According to ML-DFT-PBEsol, La₆Ag₃N₂ in I4/mmm has an electrical resistivity at 300 K of 108 μΩ·cm.
At the ML-DFT-r2SCAN level, BaCd(TeO₃)₂ in P2₁/c shows an average LTC at room temperature excluding isotope scattering, from r2SCAN Boltzmann transport calculations of 0.86 W/m-K.